Predictions of a model fitted to DFT for known or invented materials.

| crystal | symmetry | system | method | remark | result |
|---|---|---|---|---|---|
| B (11-20) covered by TiGe2 (111) | - | - | ML-r2SCAN+rVV10 | this method failed a lab check | work of separation 2.37 J/m^2 |
| YAlZn3Si3O12 | Ia-3d | - | ML-r2SCAN | - | electronic part of the relative permittivity (ε_el) 3.34 |
| (132)-oriented Sc7Ru2Se2 surface | Imm2 | - | ML-RPBE | - | ΔE_ads(NH2) at the RPBE level -1.53 eV |
| TlTiS4 | P21/c | - | ML-DD-RSH-CAM with spin-orbit coupling | - | predicted bandgap 1.90 eV |
| YB6 (110)/TiPtGe (110) | - | - | ML-r2SCAN+rVV10 with HSE06 band edges | this method failed a lab check | n-type SBH 1.01 eV |
| Ti2Ni5SiB2 | P4/mbm | - | ML-r2SCAN | - | E_form -0.58 eV per atom |
| Na4SrU3N8 | R-3m | - | ML-r2SCAN | - | E_form -1.14 eV per atom |
| SrCa2O6 | P-31m | - | ML-r2SCAN+U | - | predicted bandgap 3.56 eV |
| SrAg2V4O12 | P4/nbm | - | ML-r2SCAN | - | K_0 61 GPa |
| K2MgZn2Se4 | C2/m | - | ML-r2SCAN+rVV10 | - | E_form -1.19 eV per atom |
| InOCl in bilayer form | - | - | ML-r2SCAN+rVV10 | this method failed a lab check | work of separation 0.211 J/m^2 |
| (100)-oriented Li2SrSiTe4 surface | I-42m | - | ML-r2SCAN+rVV10 | - | VBM depth below vacuum 5.75 eV |
| LiCdAlTe3 | I-42d | temperature: 300 | ML-r2SCAN+rVV10 | - | κ_L (avg., isotopically pure, 300 K, r2SCAN-BTE) 4.0 W m-1 K-1 |
| NiBi2O4 | P4_2/mbc | vacancy-mediated nickel self-diffusion, ion charge: 2, path: the easiest | ML-r2SCAN+U on a learned potential's paths | - | E_m 1.79 eV |
| Co3VIr4 | P4/mmm | - | ML-r2SCAN | - | Drude plasma energy ħΩ_p 4.73 eV |
| amorphous Si65Zr35 oxide | - | - | ML-r2SCAN+rVV10 | a learned potential made the glass | elastic modulus (E) 74 GPa |
| R-3m RbYS2(0001) on P21/m Zn3Mo2O9(001) | - | - | ML-r2SCAN+rVV10 with HSE06 band edges | - | valence band discontinuity ΔE_v (positive if higher in RbYS2) 3.23 eV |
| Ge/Si0.40625Ge0.59375 heterostructure, coherently strained to (001)-oriented Al0.625Ga0.375As | - | - | ML-HSE06 + spin-orbit coupling | this method failed a lab check | conduction band discontinuity ΔE_c (positive if higher in Si0.40625Ge0.59375) -0.17 eV |
| Sr3InAs3 | Cmce | Mg on In's site | ML-HSE06 | further charges may be stable | (0/-) level relative to the valence band maximum 0.06 eV |
| Cu3P | I-43d | - | ML-r2SCAN, quasi-harmonic to first order | - | mean linear thermal expansion coefficient at 300 K from r2SCAN 17.2 ppm/K |
| Nd7Al7Pd2Pb14W | Pnma | - | ML-r2SCAN | - | E_form -0.43 eV per atom |
| stannite Cu2CdGeTe4 | - | - | ML-r2SCAN+rVV10 | without LO-TO splitting | highest phonon wavenumber at q = 0 (without LO–TO splitting) 224 cm^-1 |
| Rh (110)/WSSe monolayer (S side down) | - | - | ML-r2SCAN+rVV10 | - | ideal work of separation (unrelaxed) 1.63 J/m^2 |
| (010)-oriented C12H12O2S surface | P1 | - | ML-r2SCAN | - | VBM depth below vacuum 5.15 eV |
| RuAl(110) on NaTaO3(010) (orthorhombic perovskite structure) | - | - | ML-r2SCAN+rVV10 | this method failed a lab check | work of separation 0.69 J/m^2 |
| (010)-oriented BiLa2O3Br3 surface | P2_12_12 | - | ML-r2SCAN+rVV10 | - | γ_surf 0.39 J/m^2 |
| Cs3InAs2 | P2_1/c | - | ML-HSE06 | - | predicted bandgap 1.25 eV |
| Ti4SnC2Bi | P-6m2 | - | ML-HSE06 | - | predicted bandgap 0.00 eV |
| InAs0.9375P0.0625/In0.8125Al0.1875As0.9375P0.0625 heterostructure, coherently strained to (001)-oriented In0.625Al0.375As | - | - | ML-HSE06 + spin-orbit coupling | this method failed a lab check | conduction band discontinuity ΔE_c (positive if higher in In0.8125Al0.1875As0.9375P0.0625) 0.26 eV |
| amorphous Ge21P6Te46S27 | - | - | ML-r2SCAN | a learned potential made the glass | zero-frequency dielectric constant 16.3 |
| Pt(001) on WC-ended W2C(110) (ζ-Fe2N structure) | - | - | ML-r2SCAN+rVV10 | this method failed a lab check | work of separation 4.87 J/m^2 |
| I4/mmm Rb2HgO2(001) on Pna21 MgSiN2(100) | - | - | ML-r2SCAN+rVV10 with HSE06 band edges | - | valence band discontinuity ΔE_v (positive if higher in Rb2HgO2) -0.20 eV |